# Learned estimates of DFT results for known or invented materials

When BaSr₂Zn₉ (R-3m) is calculated with ML-r2SCAN meta-GGA, the hydrostatic bulk modulus is 47 GPa.